Estimates only: a machine-learned model predicted what each named method would give, and no value below is a calculation or measurement. Some random noise has been added.

Question: For a pair made of a ruthenium-on-boron substitution and a lithium interstitial defect (Ru_B–Liᵢ) in cubic boron monoarsenide, what is the binding energy Eb (positive = bound) for neutral defects in ML-predicted HSE06? Answer: about 0.37 eV.
The ML-predicted HSE06 number for the pair binding energy (positive means attraction) for neutral pair from neutral constituents of P on O's site next to interstitial Hf in bixbyite In2O3 (Ia-3) is 1.4 eV.
The ML-predicted r2SCAN result for the work of separation (relaxed, with the impurity staying on whichever surface gives the lower energy) of Sb (0001)/Ta-terminated Ta2N (10-11) with 1.44 ML of carbon between film and substrate (remark: not checked against measurements) is about 0.49 J/m².
Property: relaxed interfacial work of separation; system: an interface holding 3/4 ML of chromium between Ag (111) and Ni2Si (210) (remark: this method has passed no lab check, and failed one on pairs that react); ML-predicted r2SCAN+rVV10 value: about 2.4 J/m².
Density functional theory with ML-predicted r2SCAN puts the interfacial segregation energy for the Na_i defect located at the Si (100)/TaIr3 boundary (remark: an idealized interface) at -0.6 eV.
In ML-predicted HSE06, the pairing energy (neutral pair from neutral constituents, isolated defects minus complex) associated with the N-Sb pair (N<sub>O</sub>–Sb<sub>Si</sub>) in hafnon (hafnium orthosilicate) is 5.2 eV.
Result for the Pb (001)/TaSi2 (11-21) interface with 8.7e14 sulfur atoms per square centimetre (remark: not checked against measurements), ML-predicted r2SCAN level, relaxed work of separation (cost per unit area of detaching the film, with the impurity on the more favourable face): 0.4 J/m².
